Q: What does ML-r2SCAN give for MgNb2N3 (space group P6_3/mmc)?
A: The bulk modulus is 267 GPa.